# Properties predicted by machine learning for possibly hypothetical materials

ML-r2SCAN+rVV10 predicts that C$_{9}$H$_{7}$BN$_{10}$ (P$\bar{1}$, No. 2) has a hole mass of 12 m_e.
ML-r2SCAN+U gives Ba$_{2}$MnFe$_{5}$F$_{20}$ (barium manganese iron fluoride) (P1, No. 1) a hole mass of 38 m_e.
ML-r2SCAN+rVV10 gives AgCl4Rb2Tl (Cmcm) a hole mass of 3 m_e.
ML-r2SCAN meta-GGA gives CsPbInF$_{6}$ (cesium lead indium fluoride) (Imma, No. 74) a hole mass of 2.4 m_e.
ML-r2SCAN meta-GGA predicts that Be23CrO24 (P3m1) has a hole mass of 23 m_e.
ML-r2SCAN+rVV10 gives AlLaS$_{3}$ (aluminum lanthanum sulfide) (P2$_{1}$/c, No. 14) a hole mass of 1.3 m_e.
ML-r2SCAN+rVV10 predicts that Br6NaPu (C2/m) has a hole mass of 2.5 m_e.
ML-r2SCAN+U predicts that HgRuF$_{6}$ (mercury ruthenium fluoride) (P1, No. 1) has a hole mass of 9 m_e.
ML-r2SCAN meta-GGA predicts that O$_{4}$SeTe (Cc, No. 9) has a hole mass of 2.4 m_e.
ML-r2SCAN meta-GGA predicts that BaBiKO$_{6}$W (R3, No. 146) has a hole mass of 0.7 m_e.
ML-r2SCAN+rVV10 predicts that CaHo$_{14}$Ga$_{2}$S$_{25}$ (calcium holmium gallium sulfide) (Fddd, No. 70) has a hole mass of 1.5 m_e.
ML-r2SCAN+rVV10 predicts that KLi$_{3}$GaBr$_{5}$ (potassium lithium gallium bromide) (Im$\bar{3}$m, No. 229) has a hole mass of 1.0 m_e.
ML-r2SCAN meta-GGA gives intermetallic Nb$_{2}$Co$_{2}$LuBi (I$\bar{4}$2d, No. 122) a hole mass of 1.0 m_e.
ML-r2SCAN+rVV10 gives CsKI2 (P4/mmm) a hole mass of 1.7 m_e.
ML-r2SCAN meta-GGA predicts that Na$_{3}$PSSe$_{3}$ (R3c, No. 161) has a hole mass of 1.3 m_e.
ML-r2SCAN meta-GGA gives CuLa$_{2}$OP$_{2}$ (C2/m, No. 12) a hole mass of 0.5 m_e.
ML-r2SCAN+U predicts that Fe$_{2}$Mg$_{7}$MoO$_{48}$Pt$_{7}$Te$_{7}$ (Cmcm, No. 63) has a hole mass of 5 m_e.
ML-r2SCAN meta-GGA predicts that Cs$_{2}$PdS$_{2}$ (cesium palladium sulfide) (Immm, No. 71) has a hole mass of 1.4 m_e.
ML-r2SCAN+rVV10 gives CrGe$_{7}$H$_{11}$C$_{7}$NO$_{2}$ (Pm, No. 6) a hole mass of 3 m_e.
ML-r2SCAN meta-GGA gives Cd$_{8}$Na$_{8}$S$_{32}$TaTi$_{7}$ (P31m, No. 157) a hole mass of 5 m_e.
ML-r2SCAN+rVV10 predicts that Cl$_{4}$Cs$_{2}$F$_{2}$Rh (C2/m, No. 12) has a hole mass of 6 m_e.
ML-r2SCAN meta-GGA predicts that Mg2MoO6Ru (Cc) has a hole mass of 4 m_e.
ML-r2SCAN+rVV10 gives S$_{6}$Te$_{2}$ (P2$_{1}$/c, No. 14) a hole mass of 1.1 m_e.
ML-r2SCAN+U gives RbTlSiF6 (P1) a hole mass of 5 m_e.
ML-HSE06 with spin-orbit coupling where it matters, averaged at 300 K, over all directions gives C$_{6}$F$_{26}$IrMoO$_{6}$Sb$_{4}$ (P1, No. 1) a mean hole mass in HSE06 of 21 mₑ.
ML-r2SCAN+rVV10 predicts that Li4TaCu3P4 (P-43m) has a hole mass of 0.6 m_e.
ML-r2SCAN meta-GGA predicts that MgO$_{12}$Sc$_{6}$Si (R$\bar{3}$, No. 148) has a hole mass of 4 m_e.
ML-r2SCAN+rVV10 predicts that SrLuAgSe3 (Cmcm) has a hole mass of 0.7 m_e.
ML-r2SCAN+rVV10 predicts that PdGeO3 (P21/m) has a hole mass of 2.4 m_e.
ML-r2SCAN+rVV10 gives NaSi$_{2}$(SO$_{3}$)$_{2}$(OH)·H$_{2}$O (P$\bar{1}$, No. 2) a hole mass of 6 m_e.
ML-r2SCAN+U predicts that Y$_{2}$CrVO$_{8}$ (yttrium chromium vanadium oxide) (F222, No. 22) has a hole mass of 7 m_e.
ML-HSE06 with spin-orbit coupling where it matters, averaged at 300 K, over all directions predicts that Cd4Se3S (R3m) (carriers: both) has a mean hole mass in HSE06 of 0.8 mₑ.